Predictions of a model fitted to DFT for real and hypothetical materials.

B2SeS2 (R-3c, no. 167) by ML-r2SCAN+rVV10 → average electron effective mass 0.7 m₀
glassy Si24.7La13.3O47.8N14.3 by ML-r²SCAN (remark: a learned potential made the glass) → static dielectric constant 13
Fm-3m ErAs(100) on Fd-3m C(100) by ML-r2SCAN+rVV10 with HSE06 band edges (remark: this method failed a lab check; 4f levels left out) → barrier height Φ_Bn 4.3 eV
fcc Pd (100) covered by tetragonal Nb4N5 (001) by ML-r2SCAN+rVV10 (remark: this method failed a lab check) → interface separation energy 2.7 J/m^2
Li2NbO3 (Immm, no. 71), (105) surface plane by ML-r2SCAN+rVV10 → E_vac − E_F 2.4 eV
HoFeAl5 (P4/mmm) by ML-r²SCAN → formation energy from the elements -0.4 eV per atom
glassy Te-Ge-Se (31 at.% Ge and 7 at.% Se, balance Te) by ML-r2SCAN+rVV10 (remark: a learned potential made the glass) → Young modulus 21 GPa
Sn5Ge6W4S19 (P42/mnm), (110) surface by ML-r2SCAN+rVV10 → specific surface energy 0.3 J/m^2
Sb4Se5S (R3m, no. 160), (11-20) surface plane by ML-r2SCAN+rVV10 → E_vac − E_VBM 5.2 eV
KZn3AlS5 (P212121, no. 19) by ML-r2SCAN+rVV10 → compression modulus 51 GPa
Li2Ga2Se5 (Cmcm), (111) surface by ML-r2SCAN+rVV10 → E_vac − E_VBM 5.5 eV
Ba5SrSm2Fe4O15 (Cc, no. 9) by ML-HSE06 (remark: 4f levels left out) → estimated band gap E_g 4.0 eV
Nb6GeI15Cl (P3m1, no. 156) by ML-HSE06 with spin-orbit coupling where it matters, averaged at 300 K → ⟨m_h*⟩ (HSE06) 5 m₀
Zn2Si3O8 (C2/m, no. 12) by ML-HSE06 → estimated band gap E_g 5.8 eV
6H-SiC (000-1)/LaPd5 interface by ML-r²SCAN → specific interface energy γ_i 0.6 J/m^2
monolayer ZrS3 on Hf(0001) by ML-r2SCAN+rVV10 → work per unit area to rigidly separate the interface 6.2 J/m^2
Ba2SeO (R-3m, no. 166), F_Se by ML-r2SCAN+rVV10 with HSE06 band edges (remark: further charges may be stable) → acceptor level (0/-1) above E_v 3.1 eV
BaEuO2Cl (Cmcm, no. 63), (010) surface plane, from the bulk band edges by ML-r²SCAN → E_vac − E_VBM 4.9 eV
CoNbSe4 bilayer by ML-r2SCAN+rVV10 (remark: this method failed a lab check) → separation work 0.36 J/m^2
glassy Te-As-Se-Sb (19 at.% As, 16 at.% Se and 8 at.% Sb, balance Te) by an ML model of a learned potential → specific mass 5.5 g/cm³
glassy Se-S-Ge-Si (17 at.% S, 15 at.% Ge and 8 at.% Si, balance Se) by ML-r2SCAN+rVV10 (remark: a learned potential made the glass) → Young modulus 12 GPa
AgInS2 (I-42d, no. 122), (102) surface plane, from the bulk band edges by ML-r2SCAN+rVV10 → E_vac − E_VBM 5.9 eV
ScGa24Al7N32 (P1, no. 1), interchange of one Ga atom and one Sc atom, charge: 0 by ML-r²SCAN → formation energy of a pair of neighbouring anti-site defects -0.4 eV
CsPt3In4Ga (C2) by ML-r2SCAN+rVV10 → ħω_p 3.6 eV